# Properties predicted by machine learning (not calculations)

Q: What does ML-r2SCAN+rVV10 give for a-Si0.6Na0.4O1.4 (remark: a learned potential made the glass)?
A: The elastic modulus is 50.5 GPa.

Task: estimate the ML-r2SCANh result for LiZn2AlSe4 (space group I-42m) (remark: without LO-TO splitting).
Answer: top zone-centre optical mode 406 cm⁻¹